# Output of a DFT surrogate for possibly hypothetical materials (not simulated directly)

monolayer α-In2Se3 (tetrahedral In down) on Pb(111) by ML-r2SCAN+rVV10 with HSE06 band edges (remark: this method failed a lab check) => electron barrier 0.12 eV
Re(0001) on SiC(10−10) (4H type) by ML-r2SCAN+rVV10 (remark: this method failed a lab check) => work of separation 3.71 J/m²
Ta4Ir5As5 [I-4], (110) surface by ML-r2SCAN+rVV10 => surface energy 2.04 J/m²
hexagonal MoSe2(0001)/cubic Li2Te(111) interface by ML-r2SCAN+rVV10 with HSE06 band edges => valence offset (film less substrate) -0.59 eV
ordered LaGa0.5Al0.5 [No. 38] by ML-r²SCAN => energy of formation -0.54 eV per atom
glassy LaAlSiOxNy (La:Al:Si = 87:8:5, O:N = 69:31) by ML-r²SCAN (remark: a learned potential made the glass) => static dielectric constant 27.2
Pd(111) on TaN-ended Ta2N(11−21) (ε-Fe2N structure) by ML-r2SCAN+rVV10 (remark: this method failed a lab check) => work of separation 4.59 J/m²
AuCu/InP(100) contact by ML-r²SCAN => interface energy 0.65 J/m²